Rough figures, taken from calculations and perturbed at random

{"compound": "monoclinic HfO2", "system": "nitrogen at an oxygen site paired with an extra, interstitial lithium atom", "method": "approximate HSE06", "neutral binding energy [eV]": 4.14}
{"compound": "4H-SiC", "system": "P on the Si sublattice immediately neighbouring the Cl_C substitutional defect", "method": "approximate HSE06", "binding energy for Cl_C(0) + P_Si(+1) → Cl_C–P_Si(+1) [eV]": 1.81}